ML-r²SCAN on a learned potential's paths predicts that Ta diffusion via vacancies in TaPt in Fd$\bar{3}$m (path: the easiest) has an activation barrier for hopping of 1.63 eV. ML-r²SCAN+rVV10 on a learned potential's paths gives Na$_{i}$ migration in Cs$_2$NaI$_3$ in P$\bar{3}$m1 (ion charge: 1, path: the easiest) an activation barrier for hopping of 0.28 eV. ML-HSE06 on a learned potential's paths predicts that Mg$_{i}$ migration in Mg$_2$PdO$_4$ in P4$_1$22 (ion charge: 2, path: the easiest) has an activation barrier for hopping of 0.32 eV. ML-r²SCAN+rVV10 on a learned potential's paths gives Ba$_{i}$ migration in Ba$_5$Sb$_3$F in I4/mcm (ion charge: 2, path: the easiest) an activation barrier for hopping of 0.16 eV. ML-HSE06 on a learned potential's paths gives O diffusion via vacancies in CuAu$_2$O$_4$ in Fd$\bar{3}$m (ion charge: -2, path: the easiest) an activation barrier for hopping of 1.06 eV. ML-r²SCAN on a learned potential's paths predicts that Sb$_{i}$ migration in GaAl$_2$Sb$_3$ in Cc (ion charge: 2, path: the easiest) has an activation barrier for hopping of 0.52 eV. ML-HSE06 on a learned potential's paths predicts that As diffusion via vacancies in V(AsO$_3$)(O$_2$) in Cc (ion charge: 2, path: the easiest) has an activation barrier for hopping of 1.74 eV. ML-HSE06 on a learned potential's paths gives O migration by the vacancy mechanism in SrV2O6 in Cmc21 (charge: -2, path: the easiest) an activation barrier for hopping of 0.45 eV. ML-r²SCAN on a learned potential's paths gives O diffusion via vacancies in calcium ferrite-type strontium scandate (ion charge: -2, path: the easiest) an activation barrier for hopping of 0.74 eV. ML-r²SCAN on a learned potential's paths gives Hf migration by the vacancy mechanism in NdBiHf2O7 in Cc (charge: 2, path: the easiest) an activation barrier for hopping of 3.02 eV. ML-r²SCAN on a learned potential's paths predicts that N diffusion via vacancies in aluminium nitride in P6$_3$/mmc (path: the easiest) has an activation barrier for hopping of 3.10 eV. ML-r²SCAN on a learned potential's paths gives Sc$_{i}$ migration in Sc$_3$Zr$_6$C$_8$ in R3 (path: the easiest) an activation barrier for hopping of 1.38 eV. ML-HSE06 on a learned potential's paths gives Ca diffusion via vacancies in dicalcium cuprate in Immm (ion charge: 2, path: the easiest) an activation barrier for hopping of 1.12 eV. ML-r²SCAN on a learned potential's paths gives Cu migration by the vacancy mechanism in SrCuSbOSe2 in P21/m (charge: 1, path: the easiest) an activation barrier for hopping of 0.31 eV. ML-HSE06 on a learned potential's paths predicts that Gd migration by the vacancy mechanism in GdScO3 in P63cm (charge: 3, path: the easiest) has an activation barrier for hopping of 2.78 eV. ML-HSE06 on a learned potential's paths gives Sr diffusion via vacancies in Sr$_3$Mg$_9$P$_{10}$ in Cmm2 (path: the easiest) an activation barrier for hopping of 1.39 eV. ML-HSE06 on a learned potential's paths predicts that Cr diffusion via vacancies in Mn$_2$Cr$_2$O$_7$ in Fd$\bar{3}$m (ion charge: 3, path: the easiest) has an activation barrier for hopping of 2.34 eV. ML-r²SCAN on a learned potential's paths gives Ge migration by the interstitial mechanism in Mg2Ge in Fm-3m (path: the easiest) an activation barrier for hopping of 1.33 eV. ML-r²SCAN on a learned potential's paths gives La diffusion via vacancies in La$_3$NbO$_7$ in Cmcm (ion charge: 3, path: the easiest) an activation barrier for hopping of 1.75 eV. ML-HSE06 on a learned potential's paths predicts that Br diffusion via vacancies in C$_7$H$_{14}$Br$_2$O$_3$ in Pmn2$_1$ (ion charge: 1, path: the easiest) has an activation barrier for hopping of 0.68 eV. ML-r²SCAN on a learned potential's paths gives Ca$_{i}$ migration in CaNi$_2$As$_2$ in I4/mmm (path: the easiest) an activation barrier for hopping of 0.38 eV. ML-r²SCAN on a learned potential's paths predicts that Ir diffusion via vacancies in HfIr in P4/mmm (path: the easiest) has an activation barrier for hopping of 1.84 eV. ML-r²SCAN+rVV10 on a learned potential's paths predicts that Al diffusion via vacancies in Zn$_2$AlSbSe$_2$ in P2$_1$/m (ion charge: 1, path: the easiest) has an activation barrier for hopping of 1.20 eV. ML-r²SCAN on a learned potential's paths predicts that Sn diffusion via vacancies in La$_2$Sn$_5$N$_5$ in P6/mmm (path: the easiest) has an activation barrier for hopping of 0.96 eV.